formula	space group	system	functional	result
Zn2HfGeP4	No. 9	300 K	ML-r2SCAN	phonon thermal conductivity parallel to c 12.2 W m⁻¹ K⁻¹
Mg2SeS	No. 122	300 K	ML-r2SCAN+rVV10	frequency ω at which the normalized cumulative κ_L reaches 90% 121 cm⁻¹